ML estimates for known or invented materials (not simulated directly).

Compound & Space group & Functional & Phonon free energy at 1000 K [meV atom⁻¹] \\
\hline
Rb2MnV2O6Br2 & Cmm2 & ML-r²SCAN+U & -352 \\
YCr2Ga4Si2Se6 & P312 & ML-r²SCAN+rVV10 & -397 \\
GaCu2 & I4/mmm & ML-r2SCAN meta-GGA & -416 \\
Zr2TiZn9In2Pd6 & C2/m & ML-r2SCAN meta-GGA & -433 \\
In$_{2}$Ba$_{5}$As$_{6}$ & Pbam, no. 55 & ML-r2SCAN meta-GGA & -501 \\
MoGa$_{2}$Sr$_{3}$O$_{9}$ & P-1, no. 2 & ML-r²SCAN+U & -251 \\
GaZnSbTe & Cc, no. 9 & ML-r²SCAN+rVV10 & -458 \\
ZnSiAsP & R3m & ML-r2SCAN meta-GGA & -315 \\
CdSrH$_{2}$F$_{2}$ & P-1, no. 2 & ML-r2SCAN meta-GGA & -231 \\
Tc$_{2}$FeKO$_{8}$ & C2/m, no. 12 & ML-r²SCAN+U & -270 \\
WBiSbO$_{6}$ & P2$_{1}$, no. 4 & ML-r2SCAN meta-GGA & -263 \\
Rb2PaF6 & P42/mnm & ML-r2SCAN meta-GGA & -424 \\
TaGdSr$_{2}$O$_{6}$ & I4/m, no. 87 & ML-r2SCAN meta-GGA & -287 \\
Mn$_{2}$SrAsN & I4mm, no. 107 & ML-r2SCAN meta-GGA & -349 \\
Mo$_{2}$GaNaO$_{8}$ & C2/c, no. 15 & ML-r2SCAN meta-GGA & -229 \\
Ti$_{4}$PdTe$_{8}$ & P4/mmm, no. 123 & ML-r2SCAN meta-GGA & -467 \\
Y4MgCdSe4S4 & Fd-3m & ML-r²SCAN+rVV10 & -400 \\
EuSeO$_{3}$Br & Pnma, no. 62 & ML-r2SCAN meta-GGA & -342 \\
Ga$_{2}$AlC$_{3}$O$_{6}$ & I-42m, no. 121 & ML-r²SCAN+rVV10 & -149 \\
VMg$_{14}$CaO$_{16}$ & Pmmm, no. 47 & ML-r²SCAN+U & -166 \\
CuP$_{10}$ & P-1, no. 2 & ML-r2SCAN meta-GGA & -269 \\
Ca3Al2As4 & Pnnm & ML-r²SCAN+rVV10 & -365 \\
MgHf$_{2}$YbSe$_{3}$S$_{3}$ & C2, no. 5 & ML-r2SCAN meta-GGA & -406 \\
Sn$_{4}$Rh & P4/mbm, no. 127 & ML-r2SCAN meta-GGA & -495 \\